Rough figures, taken from calculations and perturbed at random

α-quartz SiO2, C_O substitutional defect in the first coordination shell of Sn on the Si sublattice
functional: approximate HSE06
remark: C_O–Sn_Si(+3) may not be converged
pair binding energy (C_O(+2) + Sn_Si(0) + h⁺ → C_O–Sn_Si(+3)): 2.88 eV

cubic GaAs, complex of B at a Ga site and an extra, interstitial H atom
functional: approximate HSE06
energy released by the reaction B_Ga(0) + H_i(+1) + e⁻ → B_Ga–H_i(0): 1.18 eV

β-Ga2O3, Hf occupying one Ga site immediately neighbouring the Hf-on-Ga substitution
functional: approximate HSE06
binding energy at E_F = the conduction band's bottom: -0.38 eV

4H-SiC (P63mc), F on C's site next to a vacancy of Si
functional: approximate HSE06
remark: v_Si can rearrange into a lower defect
binding energy (positive if they attract) (F_C(+1) + v_Si(-3) → F_C–v_Si(-2)): 4.39 eV